Calculated results with some random noise added

{"formula": "sinoite (Si2N2O)", "case": "complex of F at an O site and a vacancy on the N site", "xc": "approximate HSE06", "remark": "F_O–v_N(+4) may not be converged; F_O–v_N can rearrange into a lower defect; at or just beyond a band edge in HSE06", "E(+4/+2) − E_VBM [eV]": 0}
{"formula": "GaSb", "sg": "F-43m", "case": "interstitial Ta atoms in charge state +1, zinc-blende, unpaired electrons: 2", "xc": "approximate r2SCAN", "remark": "The search reached its limit of time before it had tried every likely hop, so a lower path is likelier than usual", "kinetic barrier to long-range diffusion (in all three dimensions) [eV]": 2.03}